Estimates for ideal, clean interfaces

Q: What does surrogate r2SCAN+rVV10 give for hexagonal La (0001) grown on Al$_2$TiO$_5$ (010) (remark: this method failed a lab check: work of separation)?
A: The interface separation energy is 1.6 J m⁻².

Q: What does surrogate r2SCAN+rVV10 give for Fm-3m ErAs(100) on P4/nmm BiOCl(001) (remark: this method failed a lab check: work of separation)?
A: The interface separation energy is 0.7 J m⁻².

Task: estimate the surrogate r2SCAN+rVV10 result for a CoAl (110)/SiO$_2$ (001) (α-cristobalite type) stack (remark: this method failed a lab check: a work of adhesion's change between two substrates).
Answer: work of interfacial separation per unit area 2.1 J m⁻²

Q: What does surrogate r2SCAN+rVV10 give for Mo$_5$Si$_3$ (110) grown on V$_3$Si (110)?
A: The interface separation energy is 5.6 J m⁻².

Task: estimate the surrogate r2SCAN+rVV10 result for Al3Sc(111) on HfN(110) (rock salt structure) (remark: this method has passed no lab check, and failed one on pairs that react).
Answer: work of interfacial separation per unit area 3.1 J m⁻²

Task: estimate the surrogate r2SCAN+rVV10 result for Cu$_6$Sn$_5$ (100) grown on Al (111).
Answer: interface separation energy 1.6 J m⁻²

Task: estimate the surrogate r2SCAN+rVV10 result for a Ga (010)/spinel-type MgGa$_2$O$_4$ (001) stack (remark: this method failed a lab check: a work of adhesion's change between two substrates).
Answer: work of interfacial separation per unit area 0.4 J m⁻²

Q: What does surrogate r2SCAN+rVV10 give for Zn$_2$V$_2$O$_7$ (021) grown on Ag$_2$BaGeS$_4$ (110)?
A: The interface separation energy is 0.8 J m⁻².

Task: estimate the surrogate r2SCAN+rVV10 result for NdRhO$_3$ (011) grown on ZnF$_2$ (101).
Answer: interface separation energy 1.5 J m⁻²

Task: estimate the surrogate r2SCAN+rVV10 result for NbIr$_3$ (111) grown on La$_2$O$_2$Se (0001) (remark: this method failed a lab check: work of separation).
Answer: interface separation energy 1.6 J m⁻²

Task: estimate the surrogate r2SCAN+rVV10 result for C2/m Ni3Sn4(100) on C2/m In2Ge2O7(110) (remark: this method failed a lab check: work of separation).
Answer: interface separation energy 1.4 J m⁻²

Task: estimate the surrogate r2SCAN+rVV10 result for Fm-3m PbSe(111) on P21/c XeF3(10-1).
Answer: interface separation energy 1.5 J m⁻²

Task: estimate the surrogate r2SCAN+rVV10 result for a Zr (0001)/orthorhombic perovskite-type YAlO$_3$ (100) stack (remark: this method failed a lab check: a work of adhesion's change between two substrates).
Answer: work of interfacial separation per unit area 2.3 J m⁻²

Task: estimate the surrogate r2SCAN+rVV10 result for a film of cubic RbBr(100) on tetragonal Cu2ZnGeS4(001).
Answer: interface separation energy 0.3 J m⁻²

Task: estimate the surrogate r2SCAN+rVV10 result for MgIn$_2$S$_4$ (100) grown on WO$_3$ (001).
Answer: interface separation energy 0.9 J m⁻²

Q: What does surrogate r2SCAN+rVV10 give for SrGa$_4$ (101) grown on tetragonal YSi$_2$ (001)?
A: The interface separation energy is 1.7 J m⁻².